| formula | space group | system | method | remark | result |
|---|---|---|---|---|---|
| (102)-oriented Sr2Zn5Al3 surface | P-4m2, no. 115 | - | ML-DFT (r2SCAN) | - | work function 3.56 eV |
| As2O5 | Pnma | - | ML-r2SCAN and r2SCAN+rVV10 | - | ion-clamped dielectric constant 3.37 |
| RbMg4Bi3 | P4/mmm, no. 123 | - | ML-hybrid DFT (HSE06) | - | estimated band gap E_g 0.87 eV |
| interface of β-Al0.75In0.5Ga0.75O3 with β-AlxIn1−xGaO3 (x = 0.75), pseudomorphic on β-Al0.5Ga1.5O3(−201) | - | - | an ML model of a dielectric-dependent hybrid + SOC | this method failed a lab check | conduction band offset E_c(second layer) − E_c(first layer) 0.36 eV |
| amorphous Zr0.7Mg0.3O1.7 on GaN | - | - | ML-r2SCAN with hybrid band edges | a learned potential made the glass; this method failed a lab check | conduction band offset E_c(insulator) − E_c(semiconductor) 1.51 eV |
| Sr4Hf3Ru3 | Cmmm, no. 65 | - | ML-DFT (r2SCAN) | - | plasma frequency ω_p 2.42 eV |
| K(110) on an InTaO4(010) substrate | - | - | ML-r2SCAN+rVV10 with HSE06 band edges | - | electron injection barrier 1.24 eV |
| YbHfB24C4 | Imm2, no. 44 | temperature: 300 | ML-DFT (r2SCAN) | - | mean κ_lat at 300 K with no phonon–isotope scattering (r2SCAN phonon BTE) 24.2 W/mK |
| KSr2IO6 | P21/c, no. 14 | - | ML-PBEsol+U | - | ε(0) 11.2 |
| GeO2(100) [P42/mnm]/Sc2Si2O7(010) [C2/m] junction | - | - | ML-r2SCAN+rVV10 with HSE06 band edges | - | valence band offset E_v(film) − E_v(substrate) -2.30 eV |
| Ga3Ag on amorphous Al2O3 with 2 O/nm² between them | - | - | ML-DFT (r2SCAN) | a learned potential made the glass; this method failed a lab check | WF_eff 4.36 eV |
| glassy Ta-Nb-Bi-O (cation ratio Ta:Nb:Bi = 72:20:8) | - | - | ML-r2SCAN+rVV10 | a learned potential made the glass | volumetric mass density 6.92 g/cm^3 |
| HgH2PO4 | P21/c | - | ML-r2SCAN+rVV10 | - | estimated band gap E_g 3.52 eV |
| AgScO2(0001) [R-3m]/CdAs2(110) [I4122] junction | - | - | ML-r2SCAN+rVV10 with HSE06 band edges | - | valence band offset E_v(film) − E_v(substrate) -0.82 eV |
| TlTa3F18 | P-3, no. 147 | - | ML-r2SCAN+rVV10 | - | estimated band gap E_g 4.57 eV |
| ErSi/GaN(10-10) interface | - | - | ML-r2SCAN with HSE06 band edges | this method failed a lab check; 4f levels left out | electron injection barrier 0.95 eV |
| Sr3LaW3SO14 | P-1 | (010) surface | ML-r2SCAN+U+rVV10 | - | E_vac − E_VBM 5.27 eV |
| amorphous Mo50Ca42Al8 oxide | - | - | ML-r2SCAN+rVV10 | a learned potential made the glass | volumetric mass density 4.31 g/cm^3 |
| KMgF3(110) [Pm-3m]/Cu2S(100) [P43212] junction | - | - | ML-r2SCAN+rVV10 with HSE06 band edges | - | valence band offset E_v(film) − E_v(substrate) -5.33 eV |
| AgTaO3 (silver tantalate) | R-3c, no. 167 | substitutional nitrogen impurity at the oxygen site | ML-hybrid DFT (HSE06) | further charges may be stable | (+/0) CTL above the VBM 0.80 eV |
| LiZrMoHO6 | R3, no. 146 | - | ML-r2SCAN+U | - | CBM effective mass 2.45 m₀ |
| La9Mg6Br18N7 | P1, no. 1 | La_N + N_La antisite pair, charge: 0 | ML-r2SCAN+rVV10 | - | defect formation energy E_form of a closely spaced antisite pair 6.93 eV |
| (001)-oriented CaAsO2Br surface | P21/m, no. 11 | from the bulk band edges | ML-DFT (r2SCAN) | - | E_vac − E_VBM 6.61 eV |
| a-HfO2 covered by MnSr | - | - | ML-DFT (r2SCAN) | a learned potential made the glass | unrelaxed interfacial separation energy per unit area 2.48 J/m^2 |
| Pb(001) on TiO2-ended SrTiO3(001) (cubic perovskite structure) | - | - | ML-r2SCAN+rVV10 with HSE06 band edges | - | electron injection barrier 0.30 eV |
| amorphous Sb22Ga20Ge15Te43 | - | - | ML-r2SCAN+rVV10 | a learned potential made the glass | volumetric mass density 5.59 g/cm^3 |
| (010)-oriented Cu3HgTe4 surface | Cm, no. 8 | - | ML-r2SCAN+rVV10 | - | surface formation energy 0.41 J/m^2 |
| Sr5Nb4O15 | P-3m1, no. 164 | strontium vacancy (V(Sr)) diffusion, ion charge: 2, path: the easiest | ML-HSE06 on a learned potential's paths | - | migration barrier 0.68 eV |
| (101)-oriented triclinic bismuth orthoniobate surface | - | - | ML-DFT (r2SCAN) | - | surface formation energy 0.68 J/m^2 |
| a-HfO2 covered by GaMg, with 7 interfacial O atoms per nm² | - | - | ML-DFT (r2SCAN) | a learned potential made the glass | unrelaxed interfacial separation energy per unit area 3.70 J/m^2 |
| Pb2SbIr3O11 | Pn-3, no. 201 | neutral oxygen vacancy, oxygen-rich environment | ML-DFT (r2SCAN) | - | energy of formation 1.31 eV |
| GaV4Te4Se4 | P2/m | neutral Ga vacancy, Ga-rich | ML-DFT (r2SCAN) | - | energy of formation 1.60 eV |